formula & space group & system & theory & remark & result \\
\hline
monolayer PbI2 on Ta(111) & - & - & ML-r²SCAN+rVV10 & - & unrelaxed work of separation 1.05 J/m² \\
nickel disilicide (110)/ML molybdenum disulfide junction & - & - & ML-r²SCAN+rVV10 with HSE06 band edges & this method failed a lab check & electron barrier 0.73 eV \\
Ga0.25In0.75As/In0.5625Al0.4375As0.6875Sb0.3125 heterojunction, strained to InP (001) & - & - & ML-HSE06 + spin-orbit coupling & this method failed a lab check & electron barrier from the first layer into the second 0.67 eV \\
MoNi6Ga & P4/mmm & - & ML-r2SCAN meta-GGA & - & bulk modulus 226 GPa \\
indium arsenide (110) contacted by vanadium digermanide & - & - & ML-r2SCAN meta-GGA & - & interface energy 1.12 J/m² \\
Ac8In4Fe3BS18O6 & Pcca & - & ML-r²SCAN+U & - & hole mass 4.1 m_e \\
monolayer MoS2 on VN(100) & - & - & ML-r²SCAN+rVV10 with HSE06 band edges & this method failed a lab check & electron barrier 0.22 eV \\
Ra2LaTaO6(20-1) & C2/m & from the bulk band edges & ML-r2SCAN meta-GGA & - & ionization energy 3.91 eV \\
silicon(111) contacted by hafnium diboride & - & - & ML-r²SCAN with HSE06 band edges & this method failed a lab check & electron barrier 0.45 eV \\
amorphous aluminum hafnium strontium zirconium oxynitride (Hf/(Al+Hf+Sr+Zr) = 0.31, Sr/(Al+Hf+Sr+Zr) = 0.24, Zr/(Al+Hf+Sr+Zr) = 0.1, N/(N+O) = 0.49) & - & - & ML-r²SCAN+rVV10 & a learned potential made the glass & density 5.87 g/cm³ \\
BaCoP2O7 & P-1 & - & ML-r²SCAN+U & without LO-TO splitting & highest zone-center phonon frequency 1197 cm-1 \\
diarsenic pentoxide (As2O5) & Amm2 & (100) surface, from the bulk band edges & ML-r²SCAN+rVV10 & - & ionization energy 9.59 eV \\
half-Heusler ErPdBi & - & - & ML-r2SCAN meta-GGA & - & electronic permittivity by r2SCAN 20.3 \\
La2ZnRuSe2O2 & P-4m2 & - & ML-r2SCAN meta-GGA & - & predicted band gap 0.00 eV \\
Cd14Fe7SiPt3 & F-43m & - & ML-r2SCAN meta-GGA & - & bulk modulus 94 GPa \\
Li2InGaSn4P8 & I-4 & T = 300 K & ML-r2SCAN meta-GGA & - & isotopically pure lattice thermal conductivity 18.5 W/(m K) \\
trigonal SrMg2Bi2(10-11)/cubic indium phosphide (111)A heterojunction, fit 3 & - & - & ML-r²SCAN+rVV10 with HSE06 band edges & - & valence offset (film less substrate) 0.98 eV \\
NdBiTe3(0001) & R3m & - & ML-r²SCAN+rVV10 & - & surface energy 0.14 J/m2 \\
Ti4CrMnInPt & Pmm2 & - & ML-r2SCAN meta-GGA & - & bulk modulus 120 GPa \\
amorphous Mg39Al36Nb25 oxynitride with 45% N & - & - & ML-r2SCAN meta-GGA & a learned potential made the glass & static dielectric constant 14.7 \\
CaMnSn2 & Cmcm & - & ML-PBEsol + spin-orbit coupling & - & phonon-limited resistivity at 300 K 59 μΩ cm \\
cubic gallium nitride (100)/cubic lead sulfide (100) heterojunction & - & - & ML-r²SCAN+rVV10 with HSE06 band edges & - & valence offset (film less substrate) -1.85 eV \\
lutetium oxide fluoride (LuOF) & P-4m2 & T = 300 K & ML-r2SCAN meta-GGA & - & isotopically pure lattice thermal conductivity 6.0 W/(m K) \\
Sr2Rh3Pt & R-3m & - & ML-r2SCAN meta-GGA & - & shear modulus 50 GPa \\
amorphous C0.81Mo0.09H0.07O0.03 (2.649 g/cm3) & - & - & ML-r²SCAN+rVV10 & a learned potential made the glass & Young's modulus 402 GPa \\
NdIn2Sn2 & P-3m1 & - & ML-r2SCAN meta-GGA & - & plasma frequency 4.81 eV \\
gallium antimonide (110) contacted by TiIr & - & - & ML-r2SCAN meta-GGA & - & interface energy 0.67 J/m² \\
ordered InAs0.5P0.5(01-15) & R3m & - & ML-RPBE & - & adsorption energy of CO by RPBE -0.16 eV \\
Ag alloyed with Na (T = 900 K) & - & - & ML-r2SCAN meta-GGA & - & free energy of segregation to grain boundaries -0.23 eV \\
In0.1875Ga0.8125As0.0625Sb0.9375/Al0.25Ga0.75Sb on InAs(001) & - & - & ML-HSE06 + spin-orbit coupling & this method failed a lab check & hole barrier from the first layer into the second 0.14 eV \\
GeSeS & P2_1/c & F-on-S substitution & ML-r²SCAN+rVV10 with HSE06 band edges & further charges may be stable & transition level above valence band (0/-1) 1.43 eV \\
Mo(110) on TiSi(001) (FeB structure) & - & - & ML-r²SCAN+rVV10 & this method failed a lab check & work of separation 4.13 J/m² \\